Please note that all values here are machine-learned estimates of the indicated method's results, not actual calculations or measurements. Some random noise has been added.

ML-estimated HSE06 complex binding energy (positive means attraction) for neutral defects for antimony on a lattice site paired with sodium in an interstitial position in diamond cubic Si: 0.2 eV.
This section concerns Br on Si's site next to interstitial Li in zinc-blende SiGe (F-43m, an ordered alloy), whose binding energy Eb (positive means attraction) for neutral defects in ML-estimated HSE06 is about 1.43 eV.
The binding energy (positive if they attract) (between neutral defects) for the Cd–Mn complex (CdSi–MnSi) in silicon-I, according to ML-estimated HSE06, is 0.7 eV.
The total binding energy (neutral cluster relative to all its separate neutral parts, positive if bound) obtained with ML-estimated HSE06 for a monovacancy with one N and two In substituted in its first shell in diamond cubic Si (Fd-3m) is about 5.76 eV.
As for the aluminum interstitial adjacent to a scandium-for-germanium substitution in zinc-blende SiGe (long-range-ordered alloy), the binding energy (positive if they attract) (between neutral defects) with ML-estimated HSE06 comes out at 3.9 eV.
For Fe at an interstitial site trapped by a complex of one vacancy and three Al on adjoining lattice sites in diamond cubic Si (Fd-3m), we find the ML-estimated HSE06 incremental binding energy (separate cluster and interstitial minus the combined complex, all neutral) to be 2.61 eV.
Based on ML-estimated HSE06, the interstitial detachment energy (cost of moving the added interstitial far from the cluster, all species neutral) for the Cu_i defect added to the vacancy-dopant cluster S2V in α-Ge is estimated at 3.0 eV.
Note that the ML-estimated HSE06 binding energy E$_b$ for neutral pair from neutral constituents (positive = bound) for the Ni$_{\mathrm{i}}$–La$_{\mathrm{Si}}$ pair in Si is 2.0 eV.
With the ML-estimated HSE06 functional, the complex binding energy (neutral pair from neutral constituents, positive means attraction) for the Cr_Si-Coᵢ complex in Si works out to 1.9 eV.
For a system consisting of a single F interstitial added to a cluster of three Be substituted next to a vacancy in Ge, the ML-estimated HSE06 trapping energy (energy released when the neutral cluster binds one more neutral interstitial) is about 3.2 eV.
The ML-estimated HSE06 attachment energy (one extra neutral interstitial joining a neutral cluster, positive if bound) for the Li_i defect bound to a vacant site bordered by three Sb in substitutional positions in diamond cubic silicon is 1.2 eV.
Q: What is the ML-estimated HSE06 sequential binding energy (energy with which the preformed neutral cluster holds one further neutral interstitial) for diamond cubic Si (Fd-3m) containing one O atom in an interstitial position attached to a vacancy decorated with four Se on adjacent substitutional sites? A: about 1.0 eV.
The ML-estimated HSE06 value of the complex binding energy for neutral defects (> 0 is attractive) for a complex of F on a lattice site and the Pd interstitial in Si-I is 2.71 eV.
Based on ML-estimated HSE06, the pairing energy (neutral defects, positive means attraction) for Au at an interstitial site complexed with Ge-site Sc (Au_i–Sc_Ge) in zinc blende GeSi (ordered alloy) is estimated at 2.8 eV.
Here the binding energy (positive if they attract) (between neutral defects) for substitutional Pt paired with substitutional Ba in α-germanium is given by ML-estimated HSE06 as about 1.6 eV.
